Machine-learning estimates, not calculations

crystal; space group; system; functional; migration barrier [eV]
BN; P63/mmc; Br migration by the vacancy mechanism, hexagonal, on N's site, paired with a vacancy of N, charge +1; ML-estimated HSE; 5.9
SnO2; P42/mnm; Te migration by the interstitial mechanism, rutile, charge +2; ML-estimated r²SCAN; 1.07
zincblende BAs; -; H interstitial migration, +1 charge state; surrogate r²SCAN; 0.59
rhombohedral YOF; -; N interstitial migration, +1 charge state; surrogate r²SCAN; 1.33
anatase TiO2; -; Te interstitial migration, neutral; ML-predicted r²SCAN; 1.06
bcc Mo; -; vacancy-mediated In diffusion on the Mo sublattice; surrogate r²SCAN; 1.68
SiC; P63mc; In migration by the vacancy mechanism, 4H, on C's site, paired with a vacancy of C, charge +1; ML-r²SCAN; 6.54
zincblende ZnS; -; Cu interstitial migration, +2 charge state; ML-estimated HSE; 0.59
C; Fd-3m; Hf migration by the vacancy mechanism, diamond-cubic, on C's site, paired with a vacancy of C, charge -1; ML-predicted HSE; 8.89
zircon-type ZrSiO4; -; Fe interstitial migration, +2 charge state; surrogate r²SCAN; 0.55
diamond-cubic Ge; -; vacancy-mediated Sb diffusion on the Ge sublattice, neutral; surrogate r²SCAN; 0.95
diamond-cubic Si; -; vacancy-mediated Re diffusion on the Si sublattice, +1 charge state; ML-HSE; 2.12